Estimated by a model fitted to DFT

| Crystal | Functional | Remark | Interfacial work of separation [J/m2] |
|---|---|---|---|
| film of TiN(001) on scheelite-type SrMoO$_{4}$(001) | estimated r²SCAN+rVV10 | this method failed a lab check: a work of adhesion's change between two substrates | 0.85 |
| film of La(001) on TaN-terminated TaN(11−21) (ε-TaN type) | estimated r²SCAN+rVV10 | this method has passed no lab check, and failed one on pairs that react | 2.91 |
| Ni$_{3}$S$_{2}$(10-11)/BeO$_{2}$H$_{2}$(001) interface | estimated r²SCAN+rVV10 | this method failed a lab check: work of separation | 0.38 |
| TiRe(111)/KNdTe$_{2}$(0001) interface | estimated r²SCAN+rVV10 | this method failed a lab check: work of separation | 0.79 |
| Ta$_{2}$Si(112)/InP(111)B interface | estimated r²SCAN+rVV10 | this method failed a lab check: work of separation | 3.28 |
| W(110) on NiGe(111) (MnP structure) | estimated r²SCAN+rVV10 | this method has passed no lab check, and failed one on pairs that react | 4.18 |
| LaH$_{2}$(111)/PtSn(10-10) interface | estimated r²SCAN+rVV10 | - | 1.5 |
| Ti$_{3}$AlN(100)/Ta$_{2}$B(211) interface | estimated r²SCAN+rVV10 | - | 3.98 |
| Hf$_{5}$Ge$_{3}$(10-11)/Zr$_{5}$Al$_{3}$C(10-11) interface | estimated r²SCAN+rVV10 | - | 4.05 |
| Ta(100)/Mo$_{3}$Ga(100) interface | estimated r²SCAN+rVV10 | - | 4.88 |
| Pm-3m SrMg(110) on I4mm Pb2ZrTiO6(110) [perovskite (100)] | estimated r²SCAN+rVV10 | this method failed a lab check: work of separation | 1.48 |
| TiAl(110)/ilmenite-type CaSnO$_{3}$(0001) interface | estimated r²SCAN+rVV10 | this method failed a lab check: work of separation | 0.94 |